Machine-learning estimates, not calculations

estimated r2SCAN+rVV10 run on hexagonal WSe2(0001)/monoclinic Ba2ZnO3(001) interface finished: work of separation = 0.39 J/m²
estimated r2SCAN+rVV10 run on cubic HfW2(111)/trigonal TiSe2(0001) interface finished: work of separation = 2.6 J/m²
estimated r2SCAN+rVV10 run on Cu3Au(111)/Pb-terminated PbTiO3(100) (tetragonal perovskite type) (remark: this method failed a lab check: a work of adhesion's change between two substrates) finished: work of separation = 0.75 J/m²
estimated r2SCAN+rVV10 run on orthorhombic Cr3C2(001)/A15 Nb3Au(110) interface finished: work of separation = 4.71 J/m²
estimated r2SCAN+rVV10 run on hexagonal LaZn5(10-10)/hexagonal Zr(10-11) interface finished: work of separation = 2.99 J/m²
estimated r2SCAN+rVV10 run on monoclinic Pd7Se2(10-1)/tetragonal WO3(001) interface (remark: this method failed a lab check: work of separation) finished: work of separation = 0.73 J/m²
estimated r2SCAN+rVV10 run on cubic PbSe(111)/cubic SrSe(100) interface finished: work of separation = 0.34 J/m²
estimated r2SCAN+rVV10 run on antiperovskite Ti3AlN(100)/tetragonal CaHCl(001) interface (remark: this method failed a lab check: work of separation) finished: work of separation = 0.36 J/m²
estimated r2SCAN+rVV10 run on orthorhombic TiSi(110)/fcc Cu(110) interface finished: work of separation = 3.25 J/m²
estimated r2SCAN+rVV10 run on α-Ga(100)/orthorhombic InS(010) interface (remark: this method failed a lab check: work of separation) finished: work of separation = 0.92 J/m²
estimated r2SCAN+rVV10 run on fcc Pb(100)/tetragonal BaNb4O6(001) interface finished: work of separation = 0.76 J/m²
estimated r2SCAN+rVV10 run on orthorhombic FeB(210)/orthorhombic SiS2(010) interface (remark: this method failed a lab check: work of separation) finished: work of separation = 0.48 J/m²